Rough figures, taken from calculations and perturbed at random.

The entry for silicon interstitial migration in Al₂O₃ (C2/m, θ-phase, q=+4) (remark: In r2SCAN a form with the displaced host atom further from the guest, or the host further rearranged, lies up to 0.2 eV below the lowest compact form) records the approximate r²SCAN migration energy along [0 1 0] as about 1.24 eV.
System: Hf migration by the interstitial mechanism in WS2 (P63/mmc, bulk 2H, charge 0) (remark: In r2SCAN a form with the displaced host atom further from the guest, or the host further rearranged, lies up to 0.2 eV below the lowest compact form; If the spin changes on the way, to 2 unpaired electrons, the barrier in r2SCAN could be as low as 0.64 eV; If the spin changes on the way, to 2 unpaired electrons, the barrier in HSE06 could be as low as 0.69 eV); functional: approximate r²SCAN; migration energy in the (0 0 1) plane: about 0.43 eV.
For Ar migration by the interstitial mechanism in CaF2 (Fm-3m, fluorite-type, charge 0), we find the approximate HSE Em (3D) to be 1.24 eV.
Next is Cl migration by the interstitial mechanism in SnO (P4/nmm, tetragonal, charge +1), where approximate HSE puts the migration energy in the (0 0 1) plane at about 0.67 eV.
Approximate r²SCAN puts the migration energy along [0 0 1] for diffusion of hafnium-site titanium via hafnium vacancies in HfO₂ (Pca2₁, polar orthorhombic, q=-4) at about 2.3 eV.
With exchange and correlation described by approximate r²SCAN, the Em (3D) for Cl migration by the interstitial mechanism in BN (F-43m, zinc-blende, charge -1) (remark: The final single points moved r2SCAN's barrier by +0.13 eV, so it depends on the k-points, or on which electronic state a run finds; At the highest saddle the closed shell isn't the lowest electronic state; If the spin changes on the way, to 2 unpaired electrons, the barrier in r2SCAN in the smaller cell could be as low as 2.69 eV) is 2.51 eV.
Estimated Em (3D) for Ta migration by the interstitial mechanism in InP (F-43m, zinc-blende, charge +4, unpaired electrons: 1) (approximate HSE): about 1.4 eV.
The entry for germanium interstitial migration in Ga₂O₃ (C2/m, β-phase, q=+4) (remark: In r2SCAN a form with the displaced host atom further from the guest, or the host further rearranged, lies up to 0.1 eV below the lowest compact form) records the approximate HSE migration energy along [0 0 1] as about 1.07 eV.
